Machine-learning estimates for possibly hypothetical materials:

When the (11-21) surface of ZrNbSi [P-62m] is calculated with ML-r2SCAN, the NH3 adsorption energy (r2SCAN) is -1.55 eV.
When the (01-1) surface of NiTiMoO6 [P-1] is calculated with ML-RPBE, the RPBE-calculated sulfur adsorption energy ΔE_S* is 1.03 eV.